Estimates, from a fitted model

compound | ML-estimated band gap [electron volts]
Na₂Cd₂Se₃ = 2.12
RbCu₃TiSe₄ = 1.74
KGeAsSe₅ = 1.81
Ba₀.₀₁TiPb₀.₉₉S₃ = 0.91
K6Ta0.5Nb3.5S22 = 1.95
Cs₄NCl = 1.35
Bi₁.₀₇Sb₀.₉₃Te₃ = 0.15
orthorhombic MgCu₂SiP₄ (Pmn2₁, no. 31) = 1.20
ErAgGeS₄ = 2.53
AgCdAlSe₃ = 2.12
Cu₂.₀₅Mn₀.₈₈₂Sr₀.₀₉₈Sn₀.₉₉Se₄ = 1.25
orthorhombic Rb₂Mn₂O₃ (Pnma, no. 62) = 2.75
Cs₂KCdCl₆ = 4.35
ZrCd₂.₇Zn₀.₃Se₂Cl₆ = 2.84
CaTl₂S₄ = 1.81
TaTl₂AgSb₄ = 0.39
K₄(RhC₅)₃ = 2.05
Rb3Sb2PO7 = 3.77
RbBr3 = 2.44
NbTe₃As₄PdRu₃ = 0.47
ZnCu₁.₄Ag₀.₆SnSe₄ = 0.98
BaZnSn₀.₆Ge₀.₄Se₄ = 2.25
Zr₀.₁₄Ti₀.₈₆S₃ = 1.10
tetragonal InAgSnS₄ (I-4, no. 82) = 1.86
Ge(PbSe₂)₂ = 1.14
RbSrNdZrO₅ = 4.82
Hg(In15Te23)2 = 1.00
LiB5PbO9 = 4.09
Sb0.75As0.25SBr = 2.13
cesium hexafluorostannate(IV) = 7.80
Mg₀.₃Mn₀.₇SiN₂ = 3.72
CaBAsSe₅ = 1.90